Machine-learning estimates, not calculations

Q: What does ML-HSE06 give for zirconium at a boron site paired with a V_B vacancy in hexagonal BN (remark: shallow levels aren't counted)?
A: The transition level above valence band (-1/-2) is 4.13 eV.

Task: estimate the surrogate HSE06 result for Sn occupying one Si site adjacent to a single Mg atom replacing Si in β-Si3N4.
Answer: charge-neutral pair binding energy 0.33 eV

Task: estimate the surrogate r2SCAN result for Re_i in charge state +3 in wurtzite GaN.
Answer: migration barrier 1.5 eV

Q: What does ML-estimated HSE06 give for Al on the In sublattice as a nearest neighbour of substitutional Ga on the O site in bixbyite In2O3 [Ia-3]?
A: The pair binding energy (Al_In(0) + Ga_O(0) → Al_In–Ga_O(0)) is 0.73 eV.

Task: estimate the estimated HSE06 result for La at a site normally held by Hf and interstitial Cr on neighbouring sites in o-HfO2 [Pca21].
Answer: fixed-charge binding energy for La_Hf(-1) + Cr_i(-3) → La_Hf–Cr_i(-4) 0.13 eV

Task: estimate the surrogate HSE06 result for the I-on-O substitution and a single Te atom replacing O side by side in monoclinic ZrO2.
Answer: reaction energy gain for I_O(+1) + Te_O(+2) → I_O–Te_O(+3) 0.58 eV

Task: estimate the ML-predicted HSE06 result for the C_Sn substitutional defect adjacent to the Nb_Sn substitutional defect in romarchite (SnO).
Answer: binding energy associated with C_Sn(0) + Nb_Sn(+1) → C_Sn–Nb_Sn(+1) 0.31 eV

Q: What does ML-predicted HSE06 give for Be replacing a Hf atom paired with interstitial Mn in Hf0.5Zr0.5O2 in hafnia's polar orthorhombic form, with Hf and Zr in alternate (001) planes (remark: shallow levels aren't counted)?
A: The E(+4/+3) − E_VBM is 1.09 eV.

Task: estimate the estimated HSE06 result for W_C bound to a nearest-neighbour C vacancy in the 0 charge state in 3C-SiC.
Answer: migration barrier 5.26 eV

Q: What does surrogate HSE06 give for a complex of S in place of one O atom and Sn in place of one Ti atom in rutile TiO2 (remark: shallow levels aren't counted)?
A: The thermodynamic +6/+4 level above the valence band is 1.16 eV.

Task: estimate the ML-HSE06 result for As on O's site next to In on Sn's site in rutile SnO2 [P42/mnm] (remark: shallow levels aren't counted).
Answer: +2/0 charge-state transition energy above the VBM 1.99 eV

Task: estimate the ML-estimated HSE06 result for the Se_O-H_i complex in α-Al2O3.
Answer: stabilization energy of the pair in Se_O(+2) + H_i(+1) → Se_O–H_i(+3) -0.36 eV

Task: estimate the surrogate HSE06 result for Mn substituting for Sr beside C in place of one O atom in tetragonal SrTiO3.
Answer: energy lowering upon pairing, C_O(+6) + Mn_Sr(+2) → C_O–Mn_Sr(+8) 0.44 eV

Q: What does ML-HSE06 give for Sb on Cu's site next to interstitial Cu in cuprite Cu2O?
A: The binding energy (positive if they attract) (Sb_Cu(0) + Cu_i(-1) → Sb_Cu–Cu_i(-1)) is 0.51 eV.

Q: What does surrogate HSE06 give for S on As's site next to Ti on Ga's site in zinc-blende GaAs (remark: shallow levels aren't counted)?
A: The +1/0 thermodynamic level below the CBM is 0.11 eV.

Task: estimate the surrogate r2SCAN result for Co-site Sc with an adjacent Co vacancy in CoSi2 [Fm-3m] (fluorite-type).
Answer: migration barrier 2.62 eV

Task: estimate the surrogate r2SCAN result for K_La with a neighbouring V_La [-5] in La2O3 [P-3m1] (hexagonal).
Answer: migration barrier 1.93 eV

Task: estimate the ML-estimated HSE06 result for the B_Al-Li_i complex in wurtzite AlN [P63mc].
Answer: binding energy for all-neutral constituents 0.68 eV

Q: What does estimated HSE06 give for the C_P-F_P complex in zinc-blende InP [F-43m] (remark: shallow levels aren't counted)?
A: The 0/-1 level, VBM-referenced is 1.22 eV.

Task: estimate the surrogate HSE06 result for a N_i interstitial beside B on the Al site in zinc-blende AlAs.
Answer: binding energy (positive if they attract) (B_Al(0) + N_i(+1) → B_Al–N_i(+1)) 0.59 eV

Q: What does surrogate HSE06 give for Ag on the Si site paired with a Ni_i interstitial in diamond cubic Si [Fd-3m] (remark: shallow levels aren't counted)?
A: The transition level above valence band (0/-1) is 0.69 eV.

Q: What does estimated r2SCAN give for Mo_Si + V_Si complex in NiSi [Pnma] (orthorhombic)?
A: The migration barrier is 1.79 eV.

Q: What does ML-HSE06 give for the F_Se-O_Se complex in zinc-blende ZnSe [F-43m] (remark: shallow levels aren't counted)?
A: The +1/-1 ionization level above the VBM is 2.26 eV.

Q: What does ML-predicted HSE06 give for Pd on Ge's site next to interstitial Be in germanium?
A: The binding energy (positive if they attract) (Pd_Ge(-1) + Be_i(0) → Pd_Ge–Be_i(-1)) is 1.19 eV.